Q: What does ML-r2SCAN give for the IrTi–amorphous alumina interface (remark: a learned potential made the glass)?
A: The unrelaxed work of adhesion is 2.77 J/m2.

Q: What does ML-r2SCAN give for the Ni3Hf–amorphous hafnium silicate interface (remark: a learned potential made the glass)?
A: The unrelaxed work of adhesion is 1.64 J/m2.

Q: What does ML-r2SCAN give for the W3Ta–amorphous silica interface (remark: a learned potential made the glass)?
A: The unrelaxed work of adhesion is 2.15 J/m2.

Task: estimate the ML-r2SCAN result for the crystalline vanadium carbide–amorphous alumina interface (remark: a learned potential made the glass).
Answer: unrelaxed work of adhesion 0.85 J/m2

Q: What does ML-r2SCAN give for IrTl on amorphous SiO2 (remark: a learned potential made the glass)?
A: The unrelaxed work of adhesion is 0.10 J/m2.

Task: estimate the ML-r2SCAN result for Ta3W on amorphous ZrO2 (remark: a learned potential made the glass).
Answer: unrelaxed work of adhesion 3.71 J/m2

Q: What does ML-r2SCAN give for crystalline WZrC2 on amorphous Al2O3 (remark: a learned potential made the glass)?
A: The unrelaxed work of adhesion is 1.44 J/m2.

Task: estimate the ML-r2SCAN result for the IrLu–amorphous hafnium silicate interface (remark: a learned potential made the glass).
Answer: unrelaxed work of adhesion 2.24 J/m2

Task: estimate the ML-r2SCAN result for the crystalline Ti3TlC4–amorphous zirconia interface, with 4.5 O/nm² at the interface (remark: a learned potential made the glass).
Answer: unrelaxed work of adhesion 3.80 J/m2

Task: estimate the ML-r2SCAN result for crystalline NbN on amorphous HfSiO4 (remark: a learned potential made the glass).
Answer: unrelaxed work of adhesion 1.34 J/m2

Q: What does ML-r2SCAN give for the largely disordered Pt3Sr–amorphous zirconia interface (remark: a learned potential made the glass)?
A: The unrelaxed work of adhesion is 2.67 J/m2.

Task: estimate the ML-r2SCAN result for the largely disordered IrSr–amorphous hafnium silicate interface, with 7 O/nm² at the interface (remark: a learned potential made the glass).
Answer: unrelaxed work of adhesion 2.21 J/m2

Q: What does ML-r2SCAN give for the cobalt–amorphous hafnium silicate interface, with 4.5 O/nm² at the interface (remark: a learned potential made the glass)?
A: The unrelaxed work of adhesion is 1.44 J/m2.

Task: estimate the ML-r2SCAN result for the SrTi–amorphous hafnium oxide interface (remark: a learned potential made the glass).
Answer: unrelaxed work of adhesion 2.88 J/m2

Q: What does ML-r2SCAN give for the Cd3Sn–amorphous zirconia interface (remark: a learned potential made the glass)?
A: The unrelaxed work of adhesion is 0.50 J/m2.

Task: estimate the ML-r2SCAN result for largely disordered Pb3Si on amorphous ZrO2 (remark: a learned potential made the glass).
Answer: unrelaxed work of adhesion 0.63 J/m2